Output of a DFT surrogate for materials that may not exist.

ML-DFT (r2SCAN) predicts that ScAgAu in Cmcm (remark: without LO-TO splitting) has an ω_max(Γ) of 219 cm⁻¹.

ML-HSEsol gives tetragonal Zr2Tl2SCl12 in I-4 (remark: without LO-TO splitting) an ω_max(Γ) of 426 cm⁻¹.

ML-DFT (r2SCAN) predicts that triclinic In2Ga13RhO24 in P1 (remark: without LO-TO splitting) has an ω_max(Γ) of 756 cm⁻¹.

ML-r2SCANh gives rhombohedral NaNbO3 in R-3 (remark: without LO-TO splitting) an ω_max(Γ) of 787 cm⁻¹.

ML-DFT (r2SCAN) predicts that orthorhombic Cs2KAuGe4 in Pmmn (remark: without LO-TO splitting) has an ω_max(Γ) of 264 cm⁻¹.

ML-DFT (r2SCAN) predicts that tetragonal Fr3Na2F5 in I4/mmm (remark: without LO-TO splitting) has an ω_max(Γ) of 308 cm⁻¹.

ML-DFT (r2SCAN) gives triclinic Sc7Ga7Cu14SiS30 in P1 (remark: without LO-TO splitting) an ω_max(Γ) of 437 cm⁻¹.

ML-DFT (r2SCAN) gives triclinic Sn3Ru2Pb5O10F20 in P-1 (remark: without LO-TO splitting) an ω_max(Γ) of 897 cm⁻¹.

ML-DFT (r2SCAN) gives orthorhombic Na3PS4 in Pmn21 (remark: without LO-TO splitting) an ω_max(Γ) of 549 cm⁻¹.

ML-DFT (r2SCAN) predicts that Mg2MnSe3 in Cc (remark: without LO-TO splitting) has an ω_max(Γ) of 290 cm⁻¹.

ML-DFT (r2SCAN) predicts that trigonal Sr3TeC3 in P-31m (remark: without LO-TO splitting) has an ω_max(Γ) of 1884 cm⁻¹.

ML-DFT (r2SCAN) gives triclinic C8H10O4 in P-1 (remark: without LO-TO splitting) an ω_max(Γ) of 3290 cm⁻¹.

ML-r2SCAN+U predicts that orthorhombic KRbMnO2 in Cccm (remark: without LO-TO splitting) has an ω_max(Γ) of 574 cm⁻¹.

ML-r2SCAN+U gives rhombohedral Mg3InGaO6 in R3m (remark: without LO-TO splitting) an ω_max(Γ) of 678 cm⁻¹.

ML-r2SCAN+U+rVV10 predicts that monoclinic MnF4 in P21/c (remark: without LO-TO splitting) has an ω_max(Γ) of 782 cm⁻¹.

ML-DFT (r2SCAN) gives monoclinic Bi2Pd(SeO3)4 in P21/c (remark: without LO-TO splitting) an ω_max(Γ) of 835 cm⁻¹.

ML-r2SCAN0 gives orthorhombic Sr2GeO4 in Pnma (remark: without LO-TO splitting) an ω_max(Γ) of 803 cm⁻¹.

ML-r2SCAN+rVV10 gives orthorhombic AuSe2O5 in Fmm2 (remark: without LO-TO splitting) an ω_max(Γ) of 850 cm⁻¹.

ML-DFT (r2SCAN) predicts that orthorhombic LiCo2AgO4 in Pbca (remark: without LO-TO splitting) has an ω_max(Γ) of 693 cm⁻¹.

ML-r2SCAN+U predicts that orthorhombic ScMg14VO16 in Pmmm (remark: without LO-TO splitting) has an ω_max(Γ) of 658 cm⁻¹.

ML-r2SCAN+U predicts that triclinic BiFeO(GeO4) in P-1 (remark: without LO-TO splitting) has an ω_max(Γ) of 826 cm⁻¹.

ML-DFT (r2SCAN) gives Ba3Ni5In2O11 in F-43m (remark: without LO-TO splitting) an ω_max(Γ) of 653 cm⁻¹.

ML-DFT (r2SCAN) gives trigonal Ba3Al2MoO9 in P-3m1 (remark: without LO-TO splitting) an ω_max(Γ) of 783 cm⁻¹.

ML-DFT (r2SCAN) predicts that LiTbSe2 in R-3m (remark: without LO-TO splitting) has an ω_max(Γ) of 241 cm⁻¹.

ML-DFT (r2SCAN) gives triclinic Rb3Sc2AlF12 in P-1 (remark: without LO-TO splitting) an ω_max(Γ) of 654 cm⁻¹.

ML-DFT (r2SCAN) gives Tb5CoBi2 in Pnma (remark: without LO-TO splitting) an ω_max(Γ) of 191 cm⁻¹.

ML-DFT (r2SCAN) predicts that monoclinic Te8Se7SO12 in P21 (remark: without LO-TO splitting) has an ω_max(Γ) of 873 cm⁻¹.

ML-DFT (r2SCAN) gives orthorhombic La2Co2AlC in Immm (remark: without LO-TO splitting) an ω_max(Γ) of 845 cm⁻¹.

ML-DFT (r2SCAN) predicts that Ca2NiN2 in I4/mmm (remark: without LO-TO splitting) has an ω_max(Γ) of 762 cm⁻¹.

ML-DFT (r2SCAN) predicts that tetragonal Tm4Ag4SeS7O32 in I4/mmm (remark: without LO-TO splitting) has an ω_max(Γ) of 1247 cm⁻¹.

ML-r2SCAN+rVV10 predicts that orthorhombic CsLaGeS4 in P212121 (remark: without LO-TO splitting) has an ω_max(Γ) of 425 cm⁻¹.

ML-r2SCAN+U gives ZrV2O6 in C2/m (remark: without LO-TO splitting) an ω_max(Γ) of 907 cm⁻¹.